Estimates, from a fitted model

compound | ML-estimated melting temperature [kelvins]
BaCa3F8 is 1511
BSn2 is 850
La8Fe is 977
Na3ScI6 is 798
HoSCl is 1531